Estimates for ideal, clean interfaces

PtCoO2 (01-12)/dicobalt boride (101) junction; ML-predicted r2SCAN+rVV10; ideal work of separation 3 J m-2
ditellurium pentoxide (001)/zinc fluoride (101) junction; ML-predicted r2SCAN+rVV10; ideal work of separation 1 J m-2
Pm-3m YB6(111) on Pm-3m TbZn(110); ML-predicted r2SCAN+rVV10; ideal work of separation 2.2 J m-2
Im-3m Fe(110) on P-62m Pt2Ge(10-11); ML-predicted r2SCAN+rVV10; ideal work of separation 3.6 J m-2
lanthanum dihydride (110)/potassium chloride (100) junction; ML-predicted r2SCAN+rVV10 (remark: this method failed a lab check: work of separation); ideal work of separation 0.3 J m-2
P-3m1 BaMg2P2(0001) on R-3c Ga2O3(0001); ML-predicted r2SCAN+rVV10; ideal work of separation 1.9 J m-2
palladium monotelluride (0001)/Nb5Ge3 (110) junction; ML-predicted r2SCAN+rVV10; ideal work of separation 3.3 J m-2
R-3m Bi(0001) on I4/mmm Sm2O2Te(103); ML-predicted r2SCAN+rVV10 (remark: this method failed a lab check: work of separation); ideal work of separation 0.4 J m-2
Fd-3m Ti2C(111) on Pnma MoGe2(001); ML-predicted r2SCAN+rVV10; ideal work of separation 4.2 J m-2
nickel monoaluminide (110) coating on lanthanum indate (100) (orthorhombic perovskite structure); ML-predicted r2SCAN+rVV10 (remark: this method failed a lab check: a work of adhesion's change between two substrates); ideal work of separation 1.7 J m-2
ruthenium monosilicide (100)/zirconium oxysulfide (100) junction; ML-predicted r2SCAN+rVV10; ideal work of separation 1.8 J m-2
Ti4O5 (101)/Ba2NF (0001) junction; ML-predicted r2SCAN+rVV10 (remark: this method failed a lab check: work of separation); ideal work of separation 1.5 J m-2